According to ML-DFT-HSE06, H at an interstitial site in ordered Zr₀.₅Ti₀.₅O₂ in P2/c, #13 (remark: further charges may be stable) has an acceptor ionization energy (0/-) of 4.42 eV.
At the ML-DFT-r2SCAN level, the (11-21) face of CaGe₂Si in P6₂22, #180 shows a surface energy of 0.63 J/m^2.
At the ML-DFT-r2SCAN level, the a-SiO₂/a-HfO₂ interface with NbO_x interlayer (Nb dose 3.6×10¹⁴ cm⁻²) (remark: a learned potential made the glass; this method failed a lab check; the HfO2 is largely crystalline) shows a gate threshold voltage shift of -0.238 V.
At the ML-DFT-r2SCAN level, YOF in P4/nmm (at 300 K) shows a κL (isotopically pure) of 5.7 W m-1 K-1.
According to ML-r2SCAN+rVV10, Tl₂SbOF₅ in I4mm, #107 has an electron band mass of 0.67 mₑ.
According to an ML model of a dielectric-dependent hybrid+SOC, NaTa0.25Nb0.75O3/SrTiO3 on AgNbO3(001) (remark: this method failed a lab check) has a ΔEc (SrTiO₃ relative to NaTa₀.₂₅Nb₀.₇₅O₃) of 0.26 eV.
According to ML-DFT-HSE06, Sr3InCu9BrO11 in I-42m has an estimated bandgap of 0.00 eV.
According to ML-r2SCAN+rVV10, the (01-18) surface of Ag7Cd6 in R-3m has a surface energy of 1.04 J/m^2.